# Output of a DFT surrogate for known or invented materials (not calculations)

Within ML-DFT (r2SCAN), Y₂GaPt₄Sb₃ in I4/mmm is found to have an ε_2 at 3 eV excluding the intraband (Drude) term of 13.